# A fitted model's guesses for real and hypothetical materials (not simulated directly)

1. ZrNbW$_{9}$C$_{5}$ in I4mm: ML-r2SCAN CIELAB lightness L* 78.2
2. ZrCu$_{2}$Au$_{2}$ in R-3m: ML-r2SCAN CIELAB lightness L* 74.0
3. Y$_{8}$Co$_{2}$Pd$_{3}$Pt$_{3}$ in P1: ML-r2SCAN CIELAB lightness L* 77.1
4. BaAgP in P-6m2: ML-r²SCAN+rVV10 CIELAB lightness L* 71.4
5. SrZnAu$_{2}$Sc in I-4m2: ML-r2SCAN CIELAB lightness L* 80.5
6. V$_{6}$W$_{5}$Sc in Immm: ML-r2SCAN CIELAB lightness L* 79.6
7. WFeRhCr in I-4m2: ML-r2SCAN CIELAB lightness L* 82.1
8. VSn$_{2}$ in Immm: ML-r2SCAN CIELAB lightness L* 79.1
9. ScInGe in Cmcm: ML-r2SCAN CIELAB lightness L* 80.2
10. Mg4Zn3Ag in Pmm2: ML-r2SCAN CIELAB lightness L* 92.2
11. Ca$_{3}$Ag$_{2}$Sb$_{3}$ in Cmcm: ML-r2SCAN CIELAB lightness L* 70.7
12. Mg$_{4}$CuSi in C2/m: ML-r2SCAN CIELAB lightness L* 86.4
13. Fe$_{2}$RhAs$_{2}$ in P6$_{3}$/mmc: ML-r2SCAN CIELAB lightness L* 78.0
14. K$_{5}$Hf$_{4}$Ni$_{3}$Ag$_{6}$Sb in P4mm: ML-r2SCAN CIELAB lightness L* 72.4
15. Zr$_{6}$FeOs$_{5}$ in Immm: ML-r2SCAN CIELAB lightness L* 77.4
16. HfTiMg4Al2 in P4/mmm: ML-r2SCAN CIELAB lightness L* 77.3
17. AlCoIr in Pmmn: ML-r2SCAN CIELAB lightness L* 79.8
18. V$_{2}$MoN$_{6}$ in P6/mmm: ML-r2SCAN CIELAB lightness L* 74.9
19. ordered Hf$_{3}$Ta$_{0.25}$Nb$_{1.75}$Rh$_{2}$ in I4/mmm: ML-r2SCAN CIELAB lightness L* 80.9
20. La$_{2}$Ni$_{3}$Ga in P6$_{3}$/mmc: ML-r2SCAN CIELAB lightness L* 81.5
21. AlCuZnGe in F-43m: ML-r2SCAN CIELAB lightness L* 90.0
22. CaY$_{2}$Co$_{24}$Cu$_{2}$Ni$_{9}$ in P-6m2: ML-r2SCAN CIELAB lightness L* 82.5
23. Ag$_{3}$IrAl$_{3}$Si$_{2}$ in P-62m: ML-r2SCAN CIELAB lightness L* 79.5
24. LaAg$_{3}$ in P6$_{3}$/mmc: ML-r2SCAN CIELAB lightness L* 81.1
25. YZrMnFe in F-43m: ML-r2SCAN CIELAB lightness L* 74.3
26. Ba$_{7}$Au$_{3}$ in P6$_{3}$mc: ML-r2SCAN CIELAB lightness L* 83.9
27. CaAgBiAs in C2/m: ML-r²SCAN+rVV10 CIELAB lightness L* 72.9
28. ZnVNi$_{6}$ in P1: ML-r2SCAN CIELAB lightness L* 86.2
29. Zr$_{4}$InSi$_{6}$GeMo$_{6}$ in Cmmm: ML-r2SCAN CIELAB lightness L* 76.7
30. TiRuGe in P-62m: ML-r2SCAN CIELAB lightness L* 79.1
31. ordered SrPt$_{2}$Al$_{0.5}$Ga$_{1.5}$ in P4$_{2}$/mmc: ML-r2SCAN CIELAB lightness L* 83.4
32. Ba2SrCaPt in P4/mmm: ML-r2SCAN CIELAB lightness L* 78.8